Surrogate-model predictions

| crystal | theory | remark | work of separation W_sep [J/m^2] |
|---|---|---|---|
| MgGeAs2(110)/Na2O(111) | ML-r2SCAN+rVV10 | - | 0.29 |
| Ni2Ge(100)/Cu3Au(100) | ML-r2SCAN+rVV10 | - | 3.2 |
| Ga(111)/CuGaTe2(110) | ML-r2SCAN+rVV10 | this method failed a lab check: work of separation | 0.89 |
| CeO2(111)/Sr3SiO(100) | ML-r2SCAN+rVV10 | - | 1.29 |
| Bi(0001)/Zr5Si3(10-11) | ML-r2SCAN+rVV10 | - | 1.58 |
| P-6m2 InSe(0001) on I4/mmm Bi2O2Se(112) | ML-r2SCAN+rVV10 | - | 0.31 |
| HfB2(11-20)/Ca2SnO4(010) | ML-r2SCAN+rVV10 | this method failed a lab check: work of separation | 3.15 |
| Rh(111) on MgF2(100) (rutile structure) | ML-r2SCAN+rVV10 | this method failed a lab check: a work of adhesion's change between two substrates | 0.45 |